## GaTaO4 in No. 30
ML-r²SCAN results
largest longitudinal component of the piezoelectric stress tensor in any direction: 1.36 C/m2

## TiMo3S8 in No. 187
ML-r²SCAN+rVV10 and r²SCAN results
largest longitudinal component of the piezoelectric stress tensor in any direction: 0.05 C/m2

## CrIn2GaS6 in No. 161
ML-r²SCAN+rVV10 and r²SCAN results
largest longitudinal component of the piezoelectric stress tensor in any direction: 0.56 C/m2

## Na4NiTe2O in No. 9
ML-r²SCAN+U and HSE06 results
largest longitudinal component of the piezoelectric stress tensor in any direction: 0.42 C/m2